- cubic BaMgSnSr (F4̄3m): ML-r²SCAN interband part of Im ε(ω) at a photon energy of 0.75 eV 34.6
- rhombohedral Te₂Ti (R3m): ML-r²SCAN+rVV10 elastic modulus c11 88 GPa
- C6H11Cl5OSc (P-1): ML-r²SCAN+rVV10 estimated E_g^dir 4.16 eV
- KCu2I3 (Cmcm): ML-r²SCAN+rVV10 pressure coefficient of the band gap dE_g/dP 70 meV/GPa